Machine-learning estimates, not calculations

Formula	Method	Remark	Result
P-31c Ti6O(0001) on Pm-3m PdCu3(100)	ML-predicted r²SCAN+rVV10	-	work of separation (WoS) 4.75 J m-2
film of Cr3Si(100) on CuPN2(101)	ML-predicted r²SCAN+rVV10	this method failed a lab check: work of separation	work of separation (WoS) 3.47 J m-2
Zn(0001) on Ta2O5(110) (B-type pentoxide structure)	ML-predicted r²SCAN+rVV10	this method failed a lab check: a work of adhesion's change between two substrates	interfacial cleavage energy 0.69 J m-2
film of NiSi(001) on TaGe2(10-10)	ML-predicted r²SCAN+rVV10	-	work of separation (WoS) 3.37 J m-2
film of TiRe(100) on Bi2Te3(0001)	ML-predicted r²SCAN+rVV10	this method failed a lab check: work of separation	work of separation (WoS) 2.51 J m-2
film of Ca(110) on PtIn2(110)	ML-predicted r²SCAN+rVV10	-	work of separation (WoS) 2.08 J m-2
Fd-3m LaRu2(110) on R3m RbIO3(11-20)	ML-predicted r²SCAN+rVV10	this method failed a lab check: work of separation	work of separation (WoS) 3.01 J m-2
film of YMg(100) on Sc2Si2O7(110)	ML-predicted r²SCAN+rVV10	this method failed a lab check: work of separation	work of separation (WoS) 1.37 J m-2
P63/mmc Pt2Si3(0001) on I4/mmm Ba2ZnN2(110)	ML-predicted r²SCAN+rVV10	this method failed a lab check: work of separation	work of separation (WoS) 2.03 J m-2
film of MgPd(110) on CdTe(110)	ML-predicted r²SCAN+rVV10	this method failed a lab check: work of separation	work of separation (WoS) 1.14 J m-2
film of TaAs(001) on ZrSi2(010)	ML-predicted r²SCAN+rVV10	-	work of separation (WoS) 4.01 J m-2
film of Ru(10-10) on Ca2AsI(0001)	ML-predicted r²SCAN+rVV10	this method failed a lab check: work of separation	work of separation (WoS) 0.77 J m-2
I4/mmm SrGa4(103) on P63/mmc Ti3SiC2(0001)	ML-predicted r²SCAN+rVV10	-	work of separation (WoS) 3.09 J m-2
Fm-3m LaH2(111) on P4/mbm Ta3B2(111)	ML-predicted r²SCAN+rVV10	-	work of separation (WoS) 2.35 J m-2
La(001) on ZrO2(−111) (baddeleyite structure)	ML-predicted r²SCAN+rVV10	this method failed a lab check: a work of adhesion's change between two substrates	interfacial cleavage energy 1.49 J m-2
film of NiGe(101) on InN(11-20)	ML-predicted r²SCAN+rVV10	this method failed a lab check: work of separation	work of separation (WoS) 2 J m-2
film of V3Ge(100) on Mo2N(001)	ML-predicted r²SCAN+rVV10	-	work of separation (WoS) 3.89 J m-2
film of KErS2(10-14) on Mg2Ge(111)	ML-predicted r²SCAN+rVV10	-	work of separation (WoS) 0.82 J m-2
film of Pb3O4(100) on NaBr(110)	ML-predicted r²SCAN+rVV10	-	work of separation (WoS) 0.42 J m-2
film of NdZn(100) on TbHg(110)	ML-predicted r²SCAN+rVV10	-	work of separation (WoS) 2.5 J m-2
film of ZrH2(112) on Sc2C(01-11)	ML-predicted r²SCAN+rVV10	-	work of separation (WoS) 2.44 J m-2
Li(110) on top of AlPO4(10−12) (berlinite type)	ML-predicted r²SCAN+rVV10	this method failed a lab check: a work of adhesion's change between two substrates	interfacial cleavage energy 1.78 J m-2
film of WC(11-20) on AlNbO4(20-1)	ML-predicted r²SCAN+rVV10	this method failed a lab check: work of separation	work of separation (WoS) 1.22 J m-2
P63/m Nb3Se4(10-10) on F-43m CuI(110)	ML-predicted r²SCAN+rVV10	this method failed a lab check: work of separation	work of separation (WoS) 0.73 J m-2